ML estimates for materials that may not exist.

CoBaP$_{2}$O$_{7}$(011) [P$\bar{1}$, triclinic], from the bulk band edges; ML-r²SCAN+U; IP: 6.13 eV
Sr$_{3}$Ta$_{2}$O$_{8}$ (strontium tantalum oxide) [R$\bar{3}$m, rhombohedral], (10$\bar{1}$4) face, from the bulk band edges; ML-r2SCAN; IP: 6.62 eV
GaTeS [P21/c], (110) surface, from the bulk band edges; ML-r²SCAN+rVV10; IP: 5.21 eV
Mg$_{3}$SrSiN$_{4}$(118) [I4$_{1}$/amd, tetragonal], from the bulk band edges; ML-HSE06; IP: 3.82 eV